Estimates, from a fitted model

ML-estimated highest optical phonon frequency [cm⁻¹]:
Hf0.68Zr0.32SiO4 is 1029
SeO is 676
YNaSe2 is 201
VRbOF4 is 1039
Cu2CaGeSe4 is 292
ErAsO4 is 899
Sb2Te1.04Se1.96 is 188
Zr2Er2O7 is 786
Tm3Eu2Ce3S12 is 334
Sc0.5Ho0.5N0.87O0.1 is 599
NbNa3Se4 is 299
Mg5Se4Cl2S12 is 476
Mg2Na3SbO6 is 615
W2NiO6 is 868
Pnma VCs3Se4 is 364
AgLiN2 is 1353
AsCl5 is 470
EuBr3 is 183
PdNiO2 is 646
Pnma NbIr0.2Pt0.8Si is 442
Pb3CsF7 is 382
KTlCl2 is 133
SbAsS5 is 454
HfSnCuS4 is 351